ThSc6Zr2 (Cmcm, no. 63) / ML-DFT-r2SCAN / predicted band gap: 0.0 eV
LaCd4P12 (Im-3, no. 204) / ML-DFT-r2SCAN / predicted band gap: 0.0 eV
Ga2InAg2 (P2_1/m, no. 11) / ML-DFT-r2SCAN / predicted band gap: 0.0 eV
CuCaTa2O7 (Pca2_1, no. 29) / ML-r²SCAN+U / predicted band gap: 2.0 eV